Rough figures, taken from calculations and perturbed at random

- monoclinic HfO2, one H atom in an interstitial position paired with the N_O substitutional defect at nearest-neighbour distance: approximate HSE06 (remark: the host may rearrange around N_O–H_i(+5); N_O–H_i(+5) may not be converged) binding energy (positive if they attract) (N_O(+4) + H_i(+1) → N_O–H_i(+5)) -0.64 eV